| Formula | Symmetry | System | Method | Remark | Result |
|---|---|---|---|---|---|
| ScIrO3 | R-3 | Y on Sc's site | an ML model of the study of a defect (r2SCAN, against HSE06's band edges, with one trapped carrier's self-interaction removed) | further charges may be stable | defect formation enthalpy at mid-gap EF under the growth conditions most favourable to the defect 0.33 eV |
| Nb5Al3 | I4/mcm | (100) surface | ML-r²SCAN | - | surface energy 2.38 J/m^2 |
| Ni2V3O7 | P-1 | (001) surface | an ML model of the study of adsorption in HSE06+D4 (starting from r2SCAN's structures) | - | HSE06-D4 adsorption energy of CO -1.08 eV |
| Cr3S5Tl | C2/m | - | ML-HSE06 | - | optical dielectric constant 8.8 |
| fcc Cu (110) grown on α-Ti3AlC2 (0001) | - | - | ML-r2SCAN+rVV10 | this method failed a lab check | interface separation energy 3.99 J/m^2 |
| a-Y22.9Si18O36.6N22.5 | - | - | ML-r²SCAN | a learned potential made the glass | formation energy E_f -2.67 eV atom⁻¹ |
| GeTe4U2 | Imma | - | ML-r2SCAN+rVV10 | - | E_f -0.77 eV atom⁻¹ |
| YCu5Si5Ni | Amm2 | - | ML-r²SCAN | - | bulk modulus B 138 GPa |
| Co5Ge4 | P4_12_12 | Ge and Co on each other's sites, charge: 0 | ML-r²SCAN | - | antisite pair formation energy (nearby sites) 2.09 eV |
| BCaGa3O7 | Cmm2 | - | ML-r²SCAN | - | estimated band-gap energy 3.95 eV |
| AgAu2 | Fm-3m | - | ML-r²SCAN | - | E_f -0.03 eV atom⁻¹ |
| AgRu2Sb | P-31c | - | ML-r²SCAN | - | estimated band-gap energy 0.00 eV |